Machine-learning estimates for real and hypothetical materials (not first-principles results)

ML-r2SCAN gives SrCu3NiPd8Pt2 [C2/m] a free-carrier plasma frequency of 3.23 eV.
ML-r2SCAN predicts that Ti2Ni2Ir2ZnAg [P-4m2] has a free-carrier plasma frequency of 3.82 eV.
ML-r2SCAN gives YMgGa$_{17}$ [R3m, no. 160] a free-carrier plasma frequency of 5.22 eV.
ML-r2SCAN gives MgNi4Al8 [I4/mmm] a free-carrier plasma frequency of 4.41 eV.
ML-r2SCAN predicts that Zr$_{3}$Be$_{4}$Si$_{2}$ [P$\bar{3}$m1, no. 164] has a free-carrier plasma frequency of 3.30 eV.
ML-r2SCAN gives MnGaSnS$_{4}$ [Imma, no. 74] a free-carrier plasma frequency of 2.35 eV.
ML-r2SCAN predicts that Sc2VNi9 [P4/mmm] has a free-carrier plasma frequency of 2.61 eV.
ML-r2SCAN predicts that Ba$_{14}$Al$_{22}$Ga$_{30}$Fe$_{6}$Pt$_{7}$ [Amm2, no. 38] has a free-carrier plasma frequency of 1.72 eV.